Estimated by a model fitted to DFT

Formula; Method; Remark; Interface separation energy [J m⁻²]
Fm-3m nickel disilicide (111) on a Fm-3m thorium mononitride (111) substrate; ML-r²SCAN+rVV10; -; 3.9
P6/mmm BaAg5 (10-10) on a P-62m tantalum nitride (11-20) substrate; ML-r²SCAN+rVV10; -; 1.8
P-3m1 Ni2In3(10-10) on Pmmn Ag3Sn(100); ML-r²SCAN+rVV10; -; 2
P63/m Si3N4(10-10) on P63/m PrBr3(10-10); ML-r²SCAN+rVV10; -; 0.5
R-3m NaTmS2 (10-14) on a P-4m2 Si3Ge (110) [diamond structure (100)] substrate; ML-r²SCAN+rVV10; -; 1.1
R-3m AgScO2 (01-12) on a P-4m2 HgCdTe2 (001) [zincblende (100)] substrate; ML-r²SCAN+rVV10; -; 0.5
Pnma palladium monosilicide (111) on a P4_2/mnm tin dioxide (100) substrate; ML-r²SCAN+rVV10; this method failed a lab check: work of separation; 1.9
Pnma Ca3SiO (110) on a R-3m cadmium chloride (0001) substrate; ML-r²SCAN+rVV10; -; 0.6
Pnnm ruthenium diarsenide (101) on a Fm-3m potassium hydride (100) substrate; ML-r²SCAN+rVV10; -; 0.7
Pm-3n tungsten (110) on a P2_1/m niobium triselenide (10-1) substrate; ML-r²SCAN+rVV10; -; 2.5
P4_2/mnm molybdenum dioxide (001) on a Fm-3m barium sulfide (100) substrate; ML-r²SCAN+rVV10; this method failed a lab check: work of separation; 0.9
P2_13 cobalt monosilicide (110) on a R-3m LiRhO2 (10-14) substrate; ML-r²SCAN+rVV10; this method failed a lab check: work of separation; 2.3